Estimates from a network trained on simulations for possibly hypothetical materials:

[ML-r2SCAN+rVV10] amorphous Si18.2Al14.5B3.6O63.6 (remark: a learned potential made the glass): formation energy = -3.0 eV/atom
[ML-HSE06] KYHgCdSeS3 (space group R3m): estimated band gap = 1.9 eV